Machine-learning estimates, not calculations

Within ML-r2SCAN+rVV10, the interface between NiAl(110) and LaInO3(100) (remark: this method failed a lab check: a work of adhesion's change between two substrates) is found to have a reversible work per unit area to separate the interface into two free surfaces of 1.67 J m⁻².

Within ML-r2SCAN+rVV10, P-3m1 Ta2C(10-10) on Im-3m Cs(110) is found to have a work per unit area to separate the interface into two free surfaces of 1.43 J m⁻².

the α-MoB(001)/orthorhombic Ag3Sn(100) interface was studied in ML-r2SCAN+rVV10, where its work per unit area to separate the interface into two free surfaces equals 2.23 J m⁻².

Cmcm AgCuS(010) on I-42d MgGeP2(001) was studied in ML-r2SCAN+rVV10, where its work per unit area to separate the interface into two free surfaces equals 1.4 J m⁻².

Within ML-r2SCAN+rVV10, the tetragonal KInTe2(100)/trigonal Ge2Sb2Te5(0001) interface is found to have a work per unit area to separate the interface into two free surfaces of 0.24 J m⁻².

Within ML-r2SCAN+rVV10, the orthorhombic VB(010)/tetragonal NbAs(101) interface is found to have a work per unit area to separate the interface into two free surfaces of 3.92 J m⁻².

the monoclinic TaSb2(001)/rhombohedral LaSb5O12(10-14) interface was studied in ML-r2SCAN+rVV10 (remark: this method failed a lab check: work of separation), where its work per unit area to separate the interface into two free surfaces equals 3.09 J m⁻².

Cmcm ZrSi(010) on Fm-3m ZrB12(111) was studied in ML-r2SCAN+rVV10, where its work per unit area to separate the interface into two free surfaces equals 3.85 J m⁻².

the cubic NaCl(110)/tetragonal CuInS2(110) interface was studied in ML-r2SCAN+rVV10, where its work per unit area to separate the interface into two free surfaces equals 0.68 J m⁻².

Within ML-r2SCAN+rVV10, the hexagonal BaAg5(11-21)/marcasite-type CuSe2(010) interface is found to have a work per unit area to separate the interface into two free surfaces of 1.35 J m⁻².

the orthorhombic Fe3Al2Si4(010)/monoclinic TaSb2(001) interface was studied in ML-r2SCAN+rVV10, where its work per unit area to separate the interface into two free surfaces equals 3.57 J m⁻².

the C15 ScNi2(111)/orthorhombic RuB2(100) interface was studied in ML-r2SCAN+rVV10, where its work per unit area to separate the interface into two free surfaces equals 4.73 J m⁻².

Within ML-r2SCAN+rVV10, the orthorhombic TiSi(001)/tetragonal W5Si3(110) interface is found to have a work per unit area to separate the interface into two free surfaces of 3.77 J m⁻².

Within ML-r2SCAN+rVV10, the tetragonal CuAu(001)/trirutile MgSb2O6(100) interface (remark: this method failed a lab check: work of separation) is found to have a work per unit area to separate the interface into two free surfaces of 1.9 J m⁻².

Within ML-r2SCAN+rVV10, the B2 YAg(110)/orthorhombic Rh2S3(010) interface (remark: this method failed a lab check: work of separation) is found to have a work per unit area to separate the interface into two free surfaces of 3.24 J m⁻².

the interface between Ag(001) and NbSi2(0001) was studied in ML-r2SCAN+rVV10 (remark: this method has passed no lab check, and failed one on pairs that react), where its reversible work per unit area to separate the interface into two free surfaces equals 2.31 J m⁻².